Estimates from a network trained on simulations for possibly hypothetical materials (not first-principles results)

We ran ML-r2SCAN on the Cr/BP (001) interface and found that its interface energy is 1.85 J/m².